Surrogate-model predictions

Compound & Functional & Remark & Result \\
\hline
body-centered cubic W(110) deposited on tetragonal ZnCN2(110) & estimated r2SCAN+rVV10 & this method failed a lab check: work of separation & separation work 1.5 J m-2 \\
Pm-3m HoHg(110) on I-42m Ag2BaGeS4(110) & estimated r2SCAN+rVV10 & this method failed a lab check: work of separation & separation work 2 J m-2 \\
orthorhombic PtGe(101) deposited on cubic CdTe(110) & estimated r2SCAN+rVV10 & this method failed a lab check: work of separation & separation work 1.1 J m-2 \\
rhombohedral RbSmO2(0001) deposited on orthorhombic CsCuO(010) & estimated r2SCAN+rVV10 & - & separation work 0.5 J m-2 \\
Zr(0001)/fluorite-type PbF2(110) interface & estimated r2SCAN+rVV10 & this method failed a lab check: a work of adhesion's change between two substrates & ideal work of separation (W_sep) 2.5 J m-2 \\
PbFCl-type LaSF(101) deposited on orthorhombic SrHfO3(010) & estimated r2SCAN+rVV10 & - & separation work 1.3 J m-2 \\
Pa-3 MgTe2(100) on P42/mnm RuIn3(001) & estimated r2SCAN+rVV10 & - & separation work 1.6 J m-2 \\
hexagonal MoC(10-10) deposited on B2 HoHg(100) & estimated r2SCAN+rVV10 & - & separation work 3.9 J m-2 \\
Ti(0001) on RuSi(110) (caesium chloride structure) & estimated r2SCAN+rVV10 & this method has passed no lab check, and failed one on pairs that react & ideal work of separation (W_sep) 4.5 J m-2 \\
trigonal Pd3P2S8(0001) deposited on rhombohedral InSe(0001) & estimated r2SCAN+rVV10 & - & separation work 0.1 J m-2 \\
C11b TaNi2(001) deposited on tetragonal BaCu2O2(001) & estimated r2SCAN+rVV10 & this method failed a lab check: work of separation & separation work 2 J m-2 \\
tetragonal TiAl(110) deposited on hexagonal NiSb(10-10) & estimated r2SCAN+rVV10 & - & separation work 2.1 J m-2 \\
P-6m2 MoP(10-11) on Cmcm BaPd(010) & estimated r2SCAN+rVV10 & - & separation work 1.6 J m-2 \\
cubic CoSi2(110) deposited on MgCu2-type ZrW2(111) & estimated r2SCAN+rVV10 & - & separation work 4.6 J m-2 \\
P42/mnm MoO2(100) on R-3 MgPdF6(0001) & estimated r2SCAN+rVV10 & this method failed a lab check: work of separation & separation work 1.3 J m-2 \\
hexagonal YSi2(10-10) deposited on body-centered cubic Li(100) & estimated r2SCAN+rVV10 & - & separation work 1.7 J m-2 \\